Estimates for ideal, clean interfaces

estimated r2SCAN+rVV10 gives Dy(0001) grown on LaSb(100) a work of separation W_sep of 1.61 J m⁻².
estimated r2SCAN+rVV10 predicts that Li(110) grown on CoSi(110) has a work of separation W_sep of 2.28 J m⁻².
estimated r2SCAN+rVV10 predicts that KYS2(0001) grown on Cs2P3(001) has a work of separation W_sep of 0.6 J m⁻².
estimated r2SCAN+rVV10 predicts that fcc Co(110) grown on Nb3Al2C(110) has a work of separation W_sep of 4.18 J m⁻².